Crystal; Theory; Remark; Formation energy [eV/atom]
hafnium zirconium lanthanum oxynitride glass (Zr/(Hf+Zr+La) = 0.14, La/(Hf+Zr+La) = 0.04, N/(N+O) = 0.3); ML-r2SCAN+rVV10; a learned potential made the glass; -3.10
Fe0.42Co0.4W0.18 glass; ML-DFT-r2SCAN; a learned potential made the glass; 0.21
S0.8Ge0.11Te0.05P0.04 glass; ML-r2SCAN+rVV10; a learned potential made the glass; -0.05
Ca0.74Ta0.26O1.39 glass; ML-r2SCAN+rVV10; a learned potential made the glass; -3.18